Predictions of a model fitted to DFT for materials that may not exist.

Within ML-HSE06 with spin–orbit coupling, the In0.4375Al0.1875Ga0.375P–In0.3125Al0.25Ga0.4375As heterointerface (substrate: GaP(110)) (remark: this method failed a lab check) is found to have a conduction-band edge of the second layer above that of the first layer of -0.12 eV.

Within ML-HSE06 with spin–orbit coupling, the Mg0.5Hg0.5Se0.125Te0.875–Al0.8125In0.1875Sb heterointerface (substrate: GaSb(001)) (remark: this method failed a lab check) is found to have a conduction-band edge of the second layer above that of the first layer of 0.73 eV.

the GaSb0.5As0.5–germanium heterointerface (substrate: MgS0.8125Te0.1875(110)) was studied in ML-HSE06 with spin–orbit coupling (remark: this method failed a lab check), where its conduction-band edge of the second layer above that of the first layer equals -0.34 eV.

the indium arsenide–Ga0.8125In0.1875Sb heterointerface (substrate: InAs0.6875P0.3125(001)) was studied in ML-HSE06 with spin–orbit coupling (remark: this method failed a lab check), where its conduction-band edge of the second layer above that of the first layer equals 0.87 eV.

the Ge0.875Si0.125–Ge0.84375Si0.15625 heterointerface (substrate: Ge(001)) was studied in ML-HSE06 with spin–orbit coupling (remark: this method failed a lab check), where its conduction-band edge of the second layer above that of the first layer equals 0.00 eV.

Within ML-HSE06 with spin–orbit coupling, the GaSb0.5625As0.4375–Al0.6875In0.3125P heterointerface (substrate: CdSe(001)) (remark: this method failed a lab check) is found to have a conduction-band edge of the second layer above that of the first layer of 0.14 eV.

the Al0.6875Ga0.3125P0.625Sb0.375–Al0.3125Ga0.6875As0.75P0.25 heterointerface (substrate: InP(001)) was studied in ML-HSE06 with spin–orbit coupling (remark: this method failed a lab check), where its conduction-band edge of the second layer above that of the first layer equals 0.01 eV.

the Zn0.125Cd0.875S0.125Se0.875–Al0.375Ga0.625As0.4375Sb0.5625 heterointerface (substrate: InP(110)) was studied in ML-HSE06 with spin–orbit coupling (remark: this method failed a lab check), where its conduction-band edge of the second layer above that of the first layer equals 0.89 eV.

Si0.84375Ge0.15625/Si0.78125Ge0.21875 on GaAs(110) was studied in ML-HSE06 with spin–orbit coupling (remark: this method failed a lab check), where its conduction-band edge of the second layer above that of the first layer equals 0.05 eV.

the Al0.8125In0.1875N–Zn0.75Cd0.25O heterointerface (substrate: GaN(10−10)) was studied in ML-HSE06 with spin–orbit coupling (remark: this method failed a lab check), where its conduction-band edge of the second layer above that of the first layer equals -1.10 eV.

Within ML-HSE06 with spin–orbit coupling, Si0.71875Ge0.15625Sn0.125/Si0.59375Ge0.40625 on GaSb(001) (remark: this method failed a lab check) is found to have a conduction-band edge of the second layer above that of the first layer of -0.05 eV.

Within ML-HSE06 with spin–orbit coupling, GaAs0.125Sb0.875/GaAs0.875P0.125 on GaAs(001) (remark: this method failed a lab check) is found to have a conduction-band edge of the second layer above that of the first layer of -0.11 eV.

Within ML-HSE06 with spin–orbit coupling, In0.8125Al0.1875As0.5625P0.4375/GaAs on In0.625Al0.375As(110) (remark: this method failed a lab check) is found to have a conduction-band edge of the second layer above that of the first layer of -0.32 eV.

Within ML-HSE06 with spin–orbit coupling, the indium arsenide–In0.875Ga0.125As0.25P0.75 heterointerface (substrate: GaAs0.125Sb0.875(001)) (remark: this method failed a lab check) is found to have a conduction-band edge of the second layer above that of the first layer of 0.36 eV.

Within ML-HSE06 with spin–orbit coupling, the gallium nitride–In0.25Al0.1875Ga0.5625N heterointerface (substrate: ZnO(0001)) (remark: this method failed a lab check) is found to have a conduction-band edge of the second layer above that of the first layer of -0.37 eV.

Within ML-HSE06 with spin–orbit coupling, Cd0.4375Mg0.5625S0.9375Se0.0625/GaP on GaAs(001) (remark: this method failed a lab check) is found to have a conduction-band edge of the second layer above that of the first layer of 0.08 eV.

the ZnSe0.625S0.375–AlP0.1875As0.8125 heterointerface (substrate: GaAs0.75P0.25(001)) was studied in ML-HSE06 with spin–orbit coupling (remark: this method failed a lab check), where its conduction-band edge of the second layer above that of the first layer equals -0.02 eV.

Within ML-HSE06 with spin–orbit coupling, the zinc selenide–In0.125Al0.4375Ga0.4375P heterointerface (substrate: AlAs0.6875Sb0.3125(110)) (remark: this method failed a lab check) is found to have a conduction-band edge of the second layer above that of the first layer of 0.14 eV.

Within ML-HSE06 with spin–orbit coupling, the Hg0.1875Mg0.8125S0.4375Se0.1875Te0.375–In0.9375Ga0.0625As0.1875P0.8125 heterointerface (substrate: InP(001)) (remark: this method failed a lab check) is found to have a conduction-band edge of the second layer above that of the first layer of -0.43 eV.

the AlSb0.125As0.875–Al0.25Ga0.75As0.9375P0.0625 heterointerface (substrate: MgS0.5Se0.5(001)) was studied in ML-HSE06 with spin–orbit coupling (remark: this method failed a lab check), where its conduction-band edge of the second layer above that of the first layer equals -0.03 eV.

In0.6875Ga0.3125P/AlAs0.75P0.25 on GaP(001) was studied in ML-HSE06 with spin–orbit coupling (remark: this method failed a lab check), where its conduction-band edge of the second layer above that of the first layer equals -0.20 eV.

Within ML-HSE06 with spin–orbit coupling, the In0.25Ga0.75As0.1875Sb0.8125–Hg0.625Mg0.375Se0.75Te0.25 heterointerface (substrate: GaSb(001)) (remark: this method failed a lab check) is found to have a conduction-band edge of the second layer above that of the first layer of -0.45 eV.

Within ML-HSE06 with spin–orbit coupling, the Al0.1875In0.8125As–In0.625Al0.1875Ga0.1875As heterointerface (substrate: GaAs(110)) (remark: this method failed a lab check) is found to have a conduction-band edge of the second layer above that of the first layer of 0.11 eV.

the Ga0.75In0.25P–Ga0.375In0.625P heterointerface (substrate: Ge(110)) was studied in ML-HSE06 with spin–orbit coupling (remark: this method failed a lab check), where its conduction-band edge of the second layer above that of the first layer equals -0.16 eV.